Estimates from a network trained on simulations for real and hypothetical materials.

YTl₃O₂Cl₆ in P-62m, #189 by ML-r2SCAN+U => energy of formation -1.65 eV/atom
W₁₂Co₈In₄Sm₃ in P1, #1, (010) surface plane by ML-r²SCAN => work function 3.73 eV
Zr in Im-3m, dilute Mn solute by ML-r²SCAN => heat of solution from its element 0.24 eV
SrB₂S₄ in P2₁/c, #14 by ML-r²SCAN (remark: without LO-TO splitting) => top optical phonon 776 cm-1
ZnS in F-43m, #216, Zn-site Fe by ML-HSE06 (remark: further charges may be stable) => transition level above valence band (0/-1) 3.01 eV
non-crystalline Se₅₆Te₂₈Ge₁₆ by ML-HSE06 (remark: a learned potential made the glass) => predicted gap without tail states 1.83 eV
CaB₂C₆ in P6/mmm, #191, (30-31) surface plane by ML-r2SCAN+rVV10 => work function 3.40 eV
GaCoHo in Pnma, #62 by ML-HSE06 (remark: 4f levels left out) => predicted band gap 0.00 eV